ML estimates (not simulated directly):

Within ML-r²SCAN, Y6AlZn9Ag2 (space group P-3m1) is found to have an E_coh per atom of 3.00 eV per atom.